## Ta₂AlC (space group P-3m1), Al_C–C_Al double antisite, charge: 0
ML-r²SCAN results
close anti-site pair energy: 4.49 eV

## crystalline PtC on amorphous Al2O3 with 4.5 O/nm² between them
ML-r²SCAN results
remark: a learned potential made the glass; this method failed a lab check
EWF: 5.26 eV

## In₃AuN (space group Pm-3m)
ML-r²SCAN results
rigidity modulus: 39.5 GPa

## AgSbSeS (space group Cc), neutral Ag vacancy, Ag-rich
ML-r2SCAN+rVV10 results
ΔEf: 0.55 eV

## AlRhO₃(10-11) surface (space group R-3), from the bulk band edges
ML-r2SCAN+U results
E_vac − E_VBM: 6.38 eV

## TeAs₄Se₈S₃ (space group P1), 300 K
ML-r²SCAN results
lattice contribution to thermal conductivity in the isotopically pure limit: 0.74 W/m·K

## Sn₈Ir₂Rh₁₃Pb₂ (space group Amm2)
ML-r²SCAN results
B0: 172 GPa

## Al(100) contact to BaO(100)
ML-r2SCAN+rVV10 with HSE06 band edges results
remark: this method failed a lab check
n-SBH: 0.41 eV

## Fe₂VO₅ (space group Cmcm)
ML-r2SCAN+U, with HSE06's ε∞ results
static dielectric constant κ: 22.9

## 1L PbI₂ supported on Rh(111)
ML-r2SCAN+rVV10 with HSE06 band edges results
remark: this method failed a lab check
n-SBH: 0.19 eV

## Ca₄Zn₃Ga(0001) surface (space group R-3m)
ML-r²SCAN results
workfunction: 2.89 eV

## gallium mononitride (GaN) (space group P6₃mc), Ca replacing Ga (Ca_Ga)
ML-HSE results
remark: further charges may be stable
charge-state transition level (-1/0) referenced to the VBM: 0.48 eV